Estimates, from a fitted model

# ML-estimated electronic permittivity; ML-estimated thermal conductivity [W/(m K)]
Cd0.98Co0.02Ga2Se4, 6.5 2.07
ScH3, 7.4 12.3
Tb2ZnS4, 5.5 2.33
GeLiO5Sb, 3.2 4.99
ZnFe4CaO8, 4.8 4.50
PbYGaO4, 4.4 2.12
Cd3N2, 10 6.5
BeCd12Co3Se16, 6.4 1.71
TaF4 (C2/c), 2.7 5.0
Hg3Br4Cl2, 4.0 0.408
SnNCl, 4.6 8.1
BaAl2Ga2O7, 2.8 3.14
LiIn0.92Ga0.08Se2, 5.2 3.47
BeAs (Pbca), 13 12.2
LiMn0.94Cd0.06VO4, 4.1 2.46
MnI3, 5.6 1.03